Values estimated by a neural network for possibly hypothetical materials.

Formula & Symmetry & System & Method & Result \\
\hline
Co$_{2}$Pt$_{3}$O$_{8}$ & P4$_{3}$32 & at 300 K & ML-r2SCAN+U & isotopically pure lattice thermal conductivity 17.1 W/(m K) \\
Ca$_{9}$MgTe$_{5}$Se$_{5}$ & C2 & temperature: 300 & ML-r2SCAN+rVV10 & mean lattice thermal conductivity with one isotope of each element at 300 K by the Boltzmann equation in r2SCAN 4.2 W/(m K) \\
Sr2CuUS5 & P1 & at 300 K & ML-r2SCAN+rVV10 & isotopically pure lattice thermal conductivity 1.42 W/(m K) \\
LaAlWO$_{6}$ & Cmmm & - & ML-r²SCAN & mean lattice thermal conductivity with one isotope of each element at 300 K by the Boltzmann equation in r2SCAN 4.9 W/(m K) \\
germanium(II) iodide & P6$_{3}$mc & - & ML-r2SCAN+rVV10 & mean lattice thermal conductivity with one isotope of each element at 300 K by the Boltzmann equation in r2SCAN 1.22 W/(m K) \\
MgZn$_{2}$Se$_{3}$ & Cc & - & ML-r²SCAN & mean lattice thermal conductivity with one isotope of each element at 300 K by the Boltzmann equation in r2SCAN 12.0 W/(m K) \\
K$_{2}$SrThS$_{4}$ & P2/m & at 300 K & ML-r2SCAN+rVV10 & isotopically pure lattice thermal conductivity 3.13 W/(m K) \\
Cs$_{2}$GeSe$_{3}$ & C2/m & - & ML-r2SCAN+rVV10 & mean lattice thermal conductivity with one isotope of each element at 300 K by the Boltzmann equation in r2SCAN 0.39 W/(m K) \\
MgB2Te4 & Cmce & temperature: 300 & ML-r2SCAN+rVV10 & mean lattice thermal conductivity with one isotope of each element at 300 K by the Boltzmann equation in r2SCAN 5.0 W/(m K) \\
SrCd$_{2}$V$_{2}$O$_{8}$ & R$\bar{3}$ & at 300 K & ML-r²SCAN & isotopically pure lattice thermal conductivity 1.28 W/(m K) \\
La$_{3}$InO$_{6}$ & Cmc2$_{1}$ & at 300 K & ML-r²SCAN & isotopically pure lattice thermal conductivity 3.14 W/(m K) \\
RaGe2Te3Se2 & Fd-3m & temperature: 300 & ML-r2SCAN+rVV10 & mean lattice thermal conductivity with one isotope of each element at 300 K by the Boltzmann equation in r2SCAN 0.33 W/(m K) \\
Na$_{2}$LiGdBr$_{6}$ & P1 & at 300 K & ML-r2SCAN+rVV10 & isotopically pure lattice thermal conductivity 0.51 W/(m K) \\
Tl$_{3}$P$_{11}$ & R$\bar{3}$c & temperature: 300 & ML-r²SCAN & mean lattice thermal conductivity with one isotope of each element at 300 K by the Boltzmann equation in r2SCAN 0.43 W/(m K) \\
BaNiAuO$_{3}$F & P4/nmm & at 300 K & ML-r²SCAN & isotopically pure lattice thermal conductivity 3.3 W/(m K) \\
Ca6TiBeZnSe10 & P-1 & - & ML-r²SCAN & mean lattice thermal conductivity with one isotope of each element at 300 K by the Boltzmann equation in r2SCAN 0.96 W/(m K) \\